Approximate values from a learned model for real and hypothetical materials (not calculations):

Formula, Symmetry, Theory, ε2 at 633 nm
RhPt2Ge2, C2/m, ML-DFT (r2SCAN), 21.1
RuVZn4, F-43m, ML-DFT (r2SCAN), 33.5
MnAl, Pnma, ML-DFT (r2SCAN), 17.8
Ta2NiB, P6_3/mmc, ML-DFT (r2SCAN), 18.5
Cu2AgPt7, P-4m2, ML-DFT (r2SCAN), 20.6
V5Nb4Pt, P4/mmm, ML-DFT (r2SCAN), 24.8
ScTaMo4, Pmmn, ML-DFT (r2SCAN), 30.2
Ba4Ca8Dy4Ni3Pd, P4/mmm, ML-DFT (r2SCAN), 11.8
ThRh3Au2, Cmmm, ML-DFT (r2SCAN), 23.9
ScTiGaPd3Pt2, Fm-3m, ML-DFT (r2SCAN), 16.1
TiF, Pm-3m, ML-DFT (r2SCAN), 14.7
NiTa3, P4/mmm, ML-DFT (r2SCAN), 24.3